Within ML-r²SCAN, Nd3NiWO9 [I213] (at 300 K) is found to have an isotopically pure lattice thermal conductivity of 1.97 W/(m K).
The (01-12) face of Zn4BeO5 [R-3m] was studied in ML-r²SCAN, where its ionization energy equals 5.56 eV.